| crystal | space group | method | ρλ [×10⁻¹⁶ Ω m²] |
|---|---|---|---|
| MgLa2Al2 | I4/mmm | ML-DFT-r2SCAN | 28 |
| SrCuAs | P$\bar{6}$m2 | ML-DFT-r2SCAN | 120 |
| Pd$_{2}$FeN$_{6}$ | R$\bar{3}$m | ML-r2SCAN+rVV10 | 28 |
| Sr3YSn4 | P-4n2 | ML-DFT-r2SCAN | 45 |
| ordered Ba$_{3}$Ga$_{0.5}$In$_{1.5}$ | P2$_{1}$/m | ML-DFT-r2SCAN | 83 |
| AuSc4SeTe2 | P2/m | ML-DFT-r2SCAN | 25 |
| ScMgTi | P$\bar{6}$2m | ML-DFT-r2SCAN | 35 |
| HfIr$_{4}$Zn$_{2}$Ga | P4/mmm | ML-DFT-r2SCAN | 19 |
| Co3S | Pnma | ML-DFT-r2SCAN | 27 |
| La$_{2}$Mg$_{3}$Ir$_{4}$ | C2/m | ML-DFT-r2SCAN | 28 |
| Ba$_{6}$PoIn$_{2}$O | Fm$\bar{3}$m | ML-DFT-r2SCAN | 59 |
| ThCu$_{6}$AgPd$_{4}$C$_{2}$ | R$\bar{3}$m | ML-DFT-r2SCAN | 21 |
| Fe$_{2}$NiZnN | P4/mmm | ML-DFT-r2SCAN | 19 |
| Y$_{12}$Fe$_{6}$Sb | Im$\bar{3}$ | ML-DFT-r2SCAN | 38 |
| Sr$_{2}$InGeBi$_{5}$ | Cmc2$_{1}$ | ML-DFT-r2SCAN | 43 |
| YBi4Te7 | P-3m1 | ML-r2SCAN+rVV10 | 54 |
| HfMn$_{4}$Zn | C2/m | ML-DFT-r2SCAN | 25 |
| La$_{2}$AgAu$_{3}$ | Imm2 | ML-DFT-r2SCAN | 17 |
| VIn14 | P42/mnm | ML-DFT-r2SCAN | 21 |
| NaNi$_{3}$Cl$_{8}$ | R$\bar{3}$m | ML-r2SCAN+U+rVV10 | 72 |
| Sc$_{2}$Mo$_{3}$Sn | P6$_{3}$/mmc | ML-DFT-r2SCAN | 16 |
| Hf$_{3}$Sc$_{14}$Ti$_{3}$Zn$_{3}$O$_{6}$ | Cmcm | ML-DFT-r2SCAN | 33 |
| Ta$_{7}$Cu$_{15}$Sb$_{7}$PtAu$_{7}$ | P2/m | ML-DFT-r2SCAN | 28 |
| Ta$_{6}$RhIr$_{5}$ | Cmmm | ML-DFT-r2SCAN | 7 |
| Sc$_{6}$RhIn$_{5}$ | R$\bar{3}$m | ML-DFT-r2SCAN | 24 |
| Ca6MgNbC | P21/m | ML-DFT-r2SCAN | 39 |
| Ho$_{4}$PdZn$_{2}$Ga | R$\bar{3}$m | ML-DFT-r2SCAN | 17 |
| Ni8Pd2TaVZn8 | P-3m1 | ML-DFT-r2SCAN | 18 |
| MnFe$_{7}$Ir$_{3}$ | P$\bar{6}$ | ML-DFT-r2SCAN | 15 |
| Ca$_{2}$MgRh$_{4}$Sb$_{3}$ | P$\bar{4}$m2 | ML-DFT-r2SCAN | 18 |
| Pb2ScFe | P4/mmm | ML-DFT-r2SCAN | 15 |
| VW$_{2}$Mo$_{3}$ | Cmmm | ML-DFT-r2SCAN | 9 |